Surrogate-model predictions

| Formula | Theory | Remark | Work of separation [J/m²] |
|---|---|---|---|
| R-3c TeO3(01-12) on R-3c LaAlO3(11-20) | surrogate r²SCAN+rVV10 | - | 3.15 |
| Cu3Al(001)/TaTe2(20-1) stack | surrogate r²SCAN+rVV10 | - | 0.96 |
| SrZnF4(112)/Na2O(111) stack | surrogate r²SCAN+rVV10 | - | 0.59 |
| Ru(0001) deposited on Na2O(111) (antifluorite structure) | surrogate r²SCAN+rVV10 | this method failed a lab check: a work of adhesion's change between two substrates | 0.76 |
| MnGa(001)/Cr3C2(100) stack | surrogate r²SCAN+rVV10 | - | 5.16 |
| Pt3Ge(112)/Sr2NBr(10-14) stack | surrogate r²SCAN+rVV10 | this method failed a lab check: work of separation | 1.45 |
| NbSe2(0001)/Ta2B(101) stack | surrogate r²SCAN+rVV10 | - | 2.56 |
| CoPt(001)/TiIr3(111) stack | surrogate r²SCAN+rVV10 | - | 4.87 |
| NiAs(10-11)/LiGa(110) stack | surrogate r²SCAN+rVV10 | - | 1.88 |
| Ca4Sb2O(001)/Ca3SnO(100) stack | surrogate r²SCAN+rVV10 | - | 0.9 |
| CrO2(101)/HfW2(100) stack | surrogate r²SCAN+rVV10 | - | 4.33 |
| LuMg(100)/rhombohedral CuAlO2(01-12) stack | surrogate r²SCAN+rVV10 | this method failed a lab check: work of separation | 2.16 |
| Hf(10-11)/Pd3S(001) stack | surrogate r²SCAN+rVV10 | - | 4.27 |
| Pm-3m MgPd(111) on R-3m RbSmO2(10-14) | surrogate r²SCAN+rVV10 | this method failed a lab check: work of separation | 0.93 |
| V(100)/Sr2Nb2O7(010) stack | surrogate r²SCAN+rVV10 | this method failed a lab check: work of separation | 2.08 |
| Ir(001) deposited on Sn-terminated CaSnO3(010) (orthorhombic perovskite structure) | surrogate r²SCAN+rVV10 | this method failed a lab check: a work of adhesion's change between two substrates | 2.59 |
| TiN(100)/Ca2AsI(10-14) stack | surrogate r²SCAN+rVV10 | this method failed a lab check: work of separation | 0.65 |
| TaMoN(001)/V(100) stack | surrogate r²SCAN+rVV10 | - | 4.44 |
| P4/nmm BaHCl(001) on I4/mmm Sr4As2O(001) | surrogate r²SCAN+rVV10 | - | 0.24 |
| HfSi(001)/YZn(111) stack | surrogate r²SCAN+rVV10 | - | 2.59 |
| Sb(0001)/WSe2(0001) stack | surrogate r²SCAN+rVV10 | this method failed a lab check: work of separation | 0.28 |
| Sc3InN(110)/V6C5(0001) stack | surrogate r²SCAN+rVV10 | - | 3.18 |
| Cm ScAl3N4(010) [wurtzite (11-20)] on Pnnm OsP2(010) | surrogate r²SCAN+rVV10 | - | 2.17 |
| Ca(001) deposited on Re-terminated ReB2(0001) (rhenium diboride structure) | surrogate r²SCAN+rVV10 | this method has passed no lab check, and failed one on pairs that react | 2.31 |